The following values are all machine-learning estimates of the named functional's results, rather than calculations or measurements. Some random noise has been added.

The short answer is that the surrogate DFT (r2SCAN) interface segregation energy for B at a site normally held by Si placed at the NiSi₂-on-Si (110) interface (remark: an idealized interface) is about -0.4 eV.
For the Ni₃Ge (Cu3Au type)/Ge (001) interface with an interstitial Sc atom (remark: an idealized interface), the dopant segregation energy (best interface site relative to the semiconductor interior, negative if the interface is preferred) at the surrogate DFT (r2SCAN) level of theory is -2.7 eV.
With the surrogate DFT (r2SCAN) functional, the best-site segregation energy for one C atom in an interstitial position at the Re/Si (111) interface (remark: an idealized interface) works out to -2.3 eV.
We report the surrogate DFT (r2SCAN) bulk-to-interface segregation energy for the vanadium interstitial at the interface that Si (110) forms with Cr₃Si (remark: an idealized interface) as about -2.5 eV.
Turning to the ErAs/Si (001) interface with an extra Al atom between lattice sites (remark: an idealized interface), the surrogate DFT (r2SCAN) interface segregation energy amounts to -3.70 eV.
In the case of an interstitial Ru atom sitting between the a-Ga₂O₃ film and the Si (001) surface (remark: an idealized interface; a learned potential made the glass), the dopant segregation energy (best interface site relative to the semiconductor interior, negative if the interface is preferred) from surrogate DFT (r2SCAN) is -0.3 eV.
Result for an extra Cl atom between lattice sites located at the Ge (110)/CaGe (CrB type) boundary (remark: an idealized interface), surrogate DFT (r2SCAN) level, interfacial segregation energy (energy at the preferred interface site, taking the semiconductor interior as zero): -2.4 eV.
With surrogate DFT (r2SCAN), the best-site segregation energy for one Be atom in place of a host Si atom at the interface of Si (110) with an overlayer of Sb (arsenic type) (remark: an idealized interface) is about -0.55 eV.
This section concerns a single Ga atom replacing Si at the interface that Si (111) forms with Mo₃Ge (remark: an idealized interface), whose bulk-to-interface transfer energy (dopant energy at the best interface site minus that in the semiconductor) in surrogate DFT (r2SCAN) is -0.9 eV.
The surrogate DFT (r2SCAN) result for the segregation energy per atom (most stable interface position minus a position inside the semiconductor) of substitutional Bi sitting between the NbPt₂ film and the Si (111) surface (remark: an idealized interface) is -1.03 eV.
The segregation energy (energy change on moving the dopant from inside the semiconductor to its most stable interface site) for Mn at an interstitial site at the Ta₂B (relaxed from COD 1511330)/Si (001) interface (remark: an idealized interface), according to surrogate DFT (r2SCAN), is -2.37 eV.
